Machine-learning estimates, not calculations

When a N–Ca defect pair (Nᵢ–Ca_Al) in wurtzite AlN is calculated with ML-predicted HSE06, the binding energy of the complex (positive if bound) for E_F = E_v + E_g/2 is 0.43 eV.
When Se on C's site next to interstitial H in 4H-SiC (P63mc) is calculated with estimated HSE06, the binding energy of the complex (positive if bound) for neutral pair from neutral constituents is 2.39 eV.